Estimated by a model fitted to DFT

According to ML-predicted r2SCAN+rVV10, the cubic MgAg(111)/cubic Bi2Ru2O7(111) interface has a work of separation of 2.4 J/m². At the ML-predicted r2SCAN+rVV10 level, the rhombohedral Ti5Al2C3(0001)/cubic VRh3(100) interface shows a work of separation of 5.3 J/m².